- ScGa/CdSe(0001) stack: ML-r²SCAN interface energy E<sub>int</sub> -1.26 J/m^2
- Sn/AlN(0001) stack: ML-r²SCAN interface energy E<sub>int</sub> 1.81 J/m^2
- RuB<sub>2</sub>/Si(110) stack: ML-r²SCAN interface energy E<sub>int</sub> 0.97 J/m^2
- CoSi<sub>2</sub>/β-Ga<sub>2</sub>O<sub>3</sub>(001) stack: ML-r²SCAN interface energy E<sub>int</sub> 1.38 J/m^2
- TiPt<sub>3</sub>/ZnTe(001) stack: ML-r²SCAN interface energy E<sub>int</sub> 1.05 J/m^2
- Ti<sub>2</sub>Pd/InGaP<sub>2</sub>(110) stack: ML-r²SCAN interface energy E<sub>int</sub> -0.24 J/m^2
- Ru/α-Ga<sub>2</sub>O<sub>3</sub>(0001) stack: ML-r²SCAN interface energy E<sub>int</sub> 2.79 J/m^2
- Zr<sub>2</sub>Ga/ZnTe(110) stack: ML-r²SCAN interface energy E<sub>int</sub> 0.33 J/m^2
- TaSn<sub>2</sub>/InGaAs<sub>2</sub>(001) stack: ML-r²SCAN interface energy E<sub>int</sub> 0.76 J/m^2
- ErZn<sub>12</sub>/ZnS(001) stack: ML-r²SCAN interface energy E<sub>int</sub> 0.51 J/m^2
- TiGa3 on InGaAs2(001): ML-r²SCAN interface energy E<sub>int</sub> 0.92 J/m^2
- Hf<sub>2</sub>Si/CdTe(001) stack: ML-r²SCAN interface energy E<sub>int</sub> 0.66 J/m^2
- V<sub>3</sub>Pd/InP(100) stack: ML-r²SCAN interface energy E<sub>int</sub> -0.06 J/m^2
- Ni<sub>2</sub>In<sub>3</sub>/GaN(000-1) stack: ML-r²SCAN interface energy E<sub>int</sub> 1.64 J/m^2
- ReO<sub>3</sub>/3C-SiC(110) stack: ML-r²SCAN interface energy E<sub>int</sub> -2.68 J/m^2
- Mo<sub>2</sub>N/AlN(10-10) stack: ML-r²SCAN interface energy E<sub>int</sub> 2.20 J/m^2
- ScIr/AlN(0001) stack: ML-r²SCAN interface energy E<sub>int</sub> 2.04 J/m^2
- Cr<sub>3</sub>Ga/BAs(110) stack: ML-r²SCAN interface energy E<sub>int</sub> 1.91 J/m^2
- AuIn<sub>2</sub>/diamond(111) stack: ML-r²SCAN interface energy E<sub>int</sub> 3.98 J/m^2
- ZrCr<sub>2</sub>/AlGaSb<sub>2</sub>(001) stack: ML-r²SCAN interface energy E<sub>int</sub> 0.23 J/m^2
- Cr3Ga on SiGe(001): ML-r²SCAN interface energy E<sub>int</sub> 1.39 J/m^2
- V<sub>3</sub>Si/SiGe(110) stack: ML-r²SCAN interface energy E<sub>int</sub> 0.96 J/m^2
- NiSe on InP(001): ML-r²SCAN interface energy E<sub>int</sub> 0.40 J/m^2
- Y<sub>2</sub>In/ZnO(10-10) stack: ML-r²SCAN interface energy E<sub>int</sub> -6.08 J/m^2